Estimates for ideal, clean interfaces

ML-predicted r2SCAN+rVV10 gives a Nb3Sn (110) (Pm-3n)/Ba2ZnBi2 (010) (Ibam) junction (remark: this method failed a lab check: work of separation) a W_sep of 1.47 J m-2.
ML-predicted r2SCAN+rVV10 predicts that an Ag2ZnSnS4 (001) (I-42m)/ZnAl2Se4 (001) (I-4) junction has a W_sep of 0.95 J m-2.
ML-predicted r2SCAN+rVV10 predicts that Fd-3m TiW(111) [bcc (111)] on F-43m ZnS(111)A (remark: this method failed a lab check: work of separation) has a W_sep of 2.79 J m-2.
ML-predicted r2SCAN+rVV10 gives a MoP (0001) (P-6m2)/CdP2 (100) (Pna2_1) junction (remark: this method failed a lab check: work of separation) a W_sep of 2.57 J m-2.
ML-predicted r2SCAN+rVV10 gives a V6Si5 (011) (Ibam)/KAuO2 (011) (Pmmm) junction (remark: this method failed a lab check: work of separation) a W_sep of 3.1 J m-2.
ML-predicted r2SCAN+rVV10 predicts that a Nb5B6 (010) (Cmmm)/AlN (11-20) (P6_3mc) junction (remark: this method failed a lab check: work of separation) has a W_sep of 2.63 J m-2.
ML-predicted r2SCAN+rVV10 gives a SrSnO3 (001) (Pnma)/LiZnP (110) (F-43m) junction a W_sep of 1.51 J m-2.
ML-predicted r2SCAN+rVV10 predicts that P-62m TaN(11-20) on Pm-3m TbZn(111) has a W_sep of 2.99 J m-2.